Neural-network predictions for known or invented materials.

RbCuHfSe2S (space group Cmcm), at 300 K by ML-r²SCAN → median speed (heat carriers) 1.91 km/s
Sn$_{3}$Ce$_{8}$Ca$_{2}$Sr$_{2}$BaO$_{24}$ (space group C2) by ML-r²SCAN → cohesive energy 6.19 eV/atom